compound, space group, system, theory, remark, result
CuNpSe2, P21/c, interstitial H, "an ML model of the study of a defect (r²SCAN, against HSE06's band edges)", further charges may be stable, "defect's formation energy in mid-gap, under the growth that favours it 1.6 eV"
O6Si2Sn (110), "C2/c, #15", -, ML-r²SCAN, -, ionization potential 7.6 eV
CuZn(110) on B2O3(01−11) (trigonal boria structure), -, -, ML-r²SCAN+rVV10, this method failed a lab check, work of separation 0.3 J/m²
Pt2RhSb6, "P-31m, #162", -, ML-r²SCAN, -, energy of formation -0.4 eV per atom